Dy₂PdGe₂ (space group #127), Dy vacancy (V_Dy) diffusion, path: the easiest by ML-r2SCAN on a learned potential's paths → migration energy 2.11 eV
Cd₄OCl₆ (space group #186), Cl vacancy (V_Cl) diffusion, ion charge: -1, path: the easiest by ML-r2SCAN+rVV10 on a learned potential's paths → migration energy 0.65 eV
Y3InO6 (space group Ia-3), O migration by the vacancy mechanism, charge: -2, path: the easiest by ML-r2SCAN on a learned potential's paths → migration energy 0.92 eV
Y₂Mg₄Tc₂SnN₈ (space group #121), Mg hopping between interstitial positions, ion charge: 2, path: the easiest by ML-HSE06 on a learned potential's paths → migration energy 0.89 eV
AgGaS2 (space group I-42d), Ag migration by the vacancy mechanism, charge: 1, path: the easiest by ML-r2SCAN+rVV10 on a learned potential's paths → migration energy 0.51 eV
YAl3P4 (space group P-43m), Al migration by the interstitial mechanism, charge: 3, path: the easiest by ML-HSE06 on a learned potential's paths → migration energy 1.06 eV
La5NiAu4 (space group I4/m), Au migration by the interstitial mechanism, path: the easiest by ML-r2SCAN on a learned potential's paths → migration energy 0.42 eV
Pd2B (space group Pnnm), Pd migration by the vacancy mechanism, path: the easiest by ML-r2SCAN on a learned potential's paths → migration energy 1.02 eV
HfZr₇Zn₇O₂₃ (space group #11), O vacancy (V_O) diffusion, ion charge: -2, path: the easiest by ML-r2SCAN on a learned potential's paths → migration energy 0.87 eV
CsY₂CuS₄ (space group #63), Cu vacancy (V_Cu) diffusion, ion charge: 2, path: the easiest by ML-HSE06 on a learned potential's paths → migration energy 1.43 eV
Ti3O (space group R-3c), O migration by the vacancy mechanism, path: the easiest by ML-r2SCAN on a learned potential's paths → migration energy 2.45 eV
Sr₃Ca₄UAs₄P₄ (space group #15), Ca vacancy (V_Ca) diffusion, ion charge: 2, path: the easiest by ML-HSE06 on a learned potential's paths → migration energy 1.21 eV